Machine-learning estimates, not calculations

hexagonal Ni3N(10-11) on trigonal CaMg2N2(0001) / surrogate r2SCAN+rVV10 (remark: this method failed a lab check: work of separation) / work of separation (WoS) 2.35 J/m^2
Fm-3m AgCl(100) on Pa-3 ZnSe2(100) / surrogate r2SCAN+rVV10 / work of separation (WoS) 0.49 J/m^2
hexagonal Pr(0001) on face-centered cubic Ni(100) / surrogate r2SCAN+rVV10 / work of separation (WoS) 3.4 J/m^2
Fm-3m Li2S(110) on P-43m Cu3TaSe4(110) / surrogate r2SCAN+rVV10 / work of separation (WoS) 0.75 J/m^2
marcasite-type NiSb2(101) on cubic CeO2(111) / surrogate r2SCAN+rVV10 (remark: this method failed a lab check: work of separation) / work of separation (WoS) 0.7 J/m^2
Pm-3m TaIr3(100) on I4/mmm Y2BiO2(001) / surrogate r2SCAN+rVV10 / work of separation (WoS) 3.77 J/m^2
P63/m Nb3S4(10-10) on P4/mmm MnIr(112) / surrogate r2SCAN+rVV10 / work of separation (WoS) 2.24 J/m^2
L12 VIr3(110) on monoclinic Sr2Ru3O10(100) / surrogate r2SCAN+rVV10 / work of separation (WoS) 3.06 J/m^2
B2 ErMg(100) on zircon-type TaBO4(110) / surrogate r2SCAN+rVV10 (remark: this method failed a lab check: work of separation) / work of separation (WoS) 2.47 J/m^2
cubic RbCaF3(100) on cubic MgTe2(100) / surrogate r2SCAN+rVV10 / work of separation (WoS) 0.45 J/m^2
cubic TiNiSn(110) on half-Heusler LiZnP(110) / surrogate r2SCAN+rVV10 / work of separation (WoS) 2.47 J/m^2
cubic Laves phase ZrW2(110) on α-Ti3SiC2(0001) / surrogate r2SCAN+rVV10 / work of separation (WoS) 5.47 J/m^2
rhombohedral Bi4Se3(0001) on trigonal ZrSe2(0001) / surrogate r2SCAN+rVV10 (remark: this method failed a lab check: work of separation) / work of separation (WoS) 0.34 J/m^2
rutile RuO2(100) on skutterudite CoSb3(110) / surrogate r2SCAN+rVV10 (remark: this method failed a lab check: work of separation) / work of separation (WoS) 1.88 J/m^2
orthorhombic Ag3Sn(001) on orthorhombic LaOS(110) / surrogate r2SCAN+rVV10 (remark: this method failed a lab check: work of separation) / work of separation (WoS) 0.71 J/m^2
P4/mmm FePt(101) on P6422 TaSi2(10-11) / surrogate r2SCAN+rVV10 / work of separation (WoS) 3.66 J/m^2
orthorhombic antiperovskite Ca3AsN(100) on cubic PbTiO3(110) / surrogate r2SCAN+rVV10 / work of separation (WoS) 1.42 J/m^2
hexagonal Pm(0001) on D03 LaMg3(100) / surrogate r2SCAN+rVV10 / work of separation (WoS) 1.84 J/m^2
orthorhombic IrSi(101) on cubic HfN(100) / surrogate r2SCAN+rVV10 / work of separation (WoS) 2.79 J/m^2
fluorite ThO2(111) on orthorhombic ScAlN2(010) [wurtzite (10-10)] / surrogate r2SCAN+rVV10 / work of separation (WoS) 1.22 J/m^2
monoclinic BeP2(11-1) on tetragonal ZrO2(101) / surrogate r2SCAN+rVV10 / work of separation (WoS) 1.46 J/m^2
bcc Na(100) on hexagonal BaAgSb(0001) / surrogate r2SCAN+rVV10 (remark: this method failed a lab check: work of separation) / work of separation (WoS) 0.62 J/m^2
R-3m HgIn(10-14) on P-3m1 MgCl2(0001) / surrogate r2SCAN+rVV10 (remark: this method failed a lab check: work of separation) / work of separation (WoS) 0.22 J/m^2
CuZn(110) on SrF2(111) (fluorite structure) / surrogate r2SCAN+rVV10 (remark: this method failed a lab check: a work of adhesion's change between two substrates) / interfacial cleavage energy 0.39 J/m^2